Properties predicted by machine learning for known or invented materials:

We ran ML-r2SCAN+U shifted to the HSE06 gap on orthorhombic Sr6Mn5O16 [Cmce, #64] and found that its direct absorption edge (α = 10 μm⁻¹) is 4.07 eV.
When tetragonal Rb5Te2Br [I4/mcm, #140] is calculated with ML-r2SCAN+rVV10 and r2SCAN, the electron effective mass including polaronic renormalisation is 0.49 m0.
We ran ML-r2SCAN+rVV10 shifted to the HSE06 gap on triclinic C6H16Br2N2Pt [P-1, #2] and found that its direct absorption edge (α = 1 μm⁻¹) is 4.10 eV.
When tetragonal SrCu6Sn2 [P4/mmm, #123] is calculated with ML-r2SCAN meta-GGA, the R at λ = 550 nm is 60.5 %.